Approximate values from a learned model for possibly hypothetical materials

According to ML-r²SCAN, triclinic Au(SnF6)F (P-1) has an ionic dielectric constant of 2.6.
At the ML-r2SCAN+rVV10 shifted to the HSE06 gap level, triclinic C14H18Zr12EuO8 (P-1) shows a direct absorption coefficient at 589 nm of 3 per μm.
At the ML-HSE level, Tl2Si2O5 (Fm-3m) shows a predicted direct band gap of 3.9 eV.
According to ML-r2SCAN+rVV10, NbAs(001) covered by LaBO3(100) has a shortest film–substrate distance of 2.1 angstrom.